Surrogate-model predictions

Formula & Functional & Remark & Work of separation [J m⁻²] \\
\hline
α-Ti3AlC2(0001)/α-B6O(01-12) interface & ML-r2SCAN+rVV10 & this method failed a lab check: work of separation & 4.44 \\
P4/mmm TiAlN2(001) [rock salt (100)] on R-3m Sb(01-15) & ML-r2SCAN+rVV10 & - & 1.21 \\
pyrite-type PdAs2(100)/cubic GaSb(110) interface & ML-r2SCAN+rVV10 & this method failed a lab check: work of separation & 0.99 \\
orthorhombic FeSe2(101)/monoclinic As2Se3(010) interface & ML-r2SCAN+rVV10 & - & 0.36 \\
α-Ga(100)/hexagonal Ru7B3(0001) interface & ML-r2SCAN+rVV10 & - & 4.04 \\
tetragonal TaMoN(001)/tetragonal InGaSb2(100) [zincblende (110)] interface & ML-r2SCAN+rVV10 & this method failed a lab check: work of separation & 0.88 \\
orthorhombic Ti3B4(001)/rhombohedral CdCN2(01-12) interface & ML-r2SCAN+rVV10 & this method failed a lab check: work of separation & 2.11 \\
orthorhombic RuAs2(101)/rock-salt CdO(100) interface & ML-r2SCAN+rVV10 & - & 1.11 \\
rhombohedral ScBO3(10-11)/tetragonal K2PtCl4(201) interface & ML-r2SCAN+rVV10 & - & 0.5 \\
P21/c MoO2(100) on P-6m2 WC(11-20) & ML-r2SCAN+rVV10 & - & 3.13 \\
orthorhombic SrSn(111)/orthorhombic Gd3NbO7(111) interface & ML-r2SCAN+rVV10 & this method failed a lab check: work of separation & 1.13 \\
cubic YZn(111)/cubic Ir(111) interface & ML-r2SCAN+rVV10 & - & 4.26 \\
hexagonal Re(10-10)/hexagonal NbAu2(10-11) interface & ML-r2SCAN+rVV10 & - & 4.19 \\
tetragonal Sn(101)/orthorhombic Nb2C(100) interface & ML-r2SCAN+rVV10 & - & 2.96 \\
Y(0001)–B-terminated TiB2(0001) (aluminium diboride structure) interface & ML-r2SCAN+rVV10 & this method has passed no lab check, and failed one on pairs that react & 5.16 \\
rhombohedral LaCuO3(01-12)/hexagonal MgTe(11-20) interface & ML-r2SCAN+rVV10 & this method failed a lab check: work of separation & 1.95 \\
I4/mcm Mo5Ge3(110) on Pm-3m Rb3AuO(110) & ML-r2SCAN+rVV10 & this method failed a lab check: work of separation & 0.89 \\
fcc Rh(100)/tetragonal V3B2(110) interface & ML-r2SCAN+rVV10 & - & 6.37 \\
hexagonal Pd2Ge(10-10)/cubic HfN(100) interface & ML-r2SCAN+rVV10 & - & 2.71 \\
Cmcm CrB(111) on Cmcm TiSi2(001) & ML-r2SCAN+rVV10 & - & 3.45 \\
cubic ScPt(111)/trigonal Hf2N2S(0001) interface & ML-r2SCAN+rVV10 & this method failed a lab check: work of separation & 1.73 \\
cubic PdCu3(111)/tetragonal Ta2Si(112) interface & ML-r2SCAN+rVV10 & - & 3.92 \\
cubic HfC(100)/orthorhombic PbBr2(100) interface & ML-r2SCAN+rVV10 & this method failed a lab check: work of separation & 0.6 \\
perovskite SrBiO3(011)/orthorhombic AlGaN2(010) [wurtzite (10-10)] interface & ML-r2SCAN+rVV10 & - & 1.67 \\
cubic BaMoO3(100)/orthorhombic V2B3(010) interface & ML-r2SCAN+rVV10 & - & 3.88 \\
Ni(111)–TiSi(210) (FeB structure) interface & ML-r2SCAN+rVV10 & this method has passed no lab check, and failed one on pairs that react & 4.01 \\
fcc Au(111)/L12 HfIr3(111) interface & ML-r2SCAN+rVV10 & - & 3.39 \\
Bi(0001)–LiYF4(112) (scheelite structure) interface & ML-r2SCAN+rVV10 & this method failed a lab check: a work of adhesion's change between two substrates & 0.22 \\
Pm-3m YAg(110) on P4/mbm KAlF4(001) & ML-r2SCAN+rVV10 & this method failed a lab check: work of separation & 0.33 \\
fcc Au(110)/orthorhombic TiSi(110) interface & ML-r2SCAN+rVV10 & - & 2.81 \\
monoclinic ScNbO4(010)/cubic BAs(110) interface & ML-r2SCAN+rVV10 & - & 0.55 \\
P63/mmc VP(10-10) on Pm-3m TbZn(100) & ML-r2SCAN+rVV10 & - & 2.95 \\